{"formula": "Mg14Fr7GeNO25(111)", "sg": "P21, No. 4", "case": "from the bulk band edges", "xc": "ML-HSE06", "ionization potential [eV]": 4.56}
{"formula": "Y(SO4)Cl", "sg": "P21/c", "case": "(010) surface, from the bulk band edges", "xc": "ML-HSE06", "ionization potential [eV]": 8.84}
{"formula": "Mg3Na2S4(111)", "sg": "Fddd, No. 70", "case": "from the bulk band edges", "xc": "ML-HSE06", "ionization potential [eV]": 5.60}
{"formula": "GaSiAsSe(001)", "sg": "C2/m, No. 12", "case": "from the bulk band edges", "xc": "ML-r2SCAN", "ionization potential [eV]": 5.12}
{"formula": "Cu3Tb3Sb4(100)", "sg": "I-43d, No. 220", "case": "from the bulk band edges", "xc": "ML-HSE06", "remark": "4f levels left out", "ionization potential [eV]": 4.20}
{"formula": "CrNb3P6O24(14-50)", "sg": "R3, No. 146", "case": "from the bulk band edges", "xc": "ML-r2SCAN+U", "ionization potential [eV]": 8.64}
{"formula": "Li12WS3O14", "sg": "P21", "case": "(012) surface, from the bulk band edges", "xc": "ML-HSE06", "ionization potential [eV]": 4.60}
{"formula": "MoSrP2O7(001)", "sg": "P21/c, No. 14", "case": "from the bulk band edges", "xc": "ML-HSE06", "ionization potential [eV]": 5.65}
{"formula": "Al4Ba3O9(11-1)", "sg": "P-1, No. 2", "case": "from the bulk band edges", "xc": "ML-HSE06", "ionization potential [eV]": 6.05}
{"formula": "NdLaNa2Te4(111)", "sg": "Cm, No. 8", "case": "from the bulk band edges", "xc": "ML-r2SCAN", "remark": "4f levels left out", "ionization potential [eV]": 4.84}
{"formula": "AlLiBr4(102)", "sg": "P21/c, No. 14", "case": "from the bulk band edges", "xc": "ML-HSE06", "ionization potential [eV]": 8.10}
{"formula": "GaGe2As(010)", "sg": "Pmn21, No. 31", "case": "from the bulk band edges", "xc": "ML-HSE06", "ionization potential [eV]": 4.78}
{"formula": "Nb3BiSe9(011)", "sg": "P21/c, No. 14", "case": "from the bulk band edges", "xc": "ML-r2SCAN", "ionization potential [eV]": 5.11}
{"formula": "SrI2(111)", "sg": "Fm-3m, No. 225", "case": "from the bulk band edges", "xc": "ML-HSE06", "ionization potential [eV]": 6.89}
{"formula": "Na3Co2Br9", "sg": "P-3m1", "case": "(10-11) surface, from the bulk band edges", "xc": "ML-HSE06", "ionization potential [eV]": 7.48}
{"formula": "MgZrN2", "sg": "I-42d", "case": "(310) surface, from the bulk band edges", "xc": "ML-HSE06", "ionization potential [eV]": 4.58}